Ga2S6SiZn (P1, triclinic) was studied in ML-r2SCAN+SOC, where its spin splitting of the valence band equals 1.43 meV.
Au3Cu4In3Pd2Zn6 (Immm, orthorhombic) was studied in ML-r²SCAN, where its ε2 at 1.5 eV excluding the intraband (Drude) term equals 19.1.
Mn3SnTe4 (P4/mmm) (at 300 K) was studied in ML-r2SCAN+rVV10, where its wave-like tunneling share of κL in percent equals 13.8.
Cr4FeRh5Y2 (Fmmm, orthorhombic) was studied in ML-r²SCAN, where its reflectivity at 550 nm equals 59.0 %.
Within ML-r²SCAN, Al14ZnIn (P4/mmm) is found to have a longitudinal wave velocity of 6.03 km s⁻¹.
Within ML-r²SCAN, In3Ge (P4/mmm) is found to have an ε2 at 633 nm of 21.8.
AuIn2Pt2RhZr3 (Amm2, orthorhombic) was studied in ML-r²SCAN, where its spin-orbit-corrected formation energy per atom equals -0.89 eV atom⁻¹.
Within ML-r2SCAN+SOC, alpha-barium dichromate is found to have a CB spin splitting of 0.0 meV.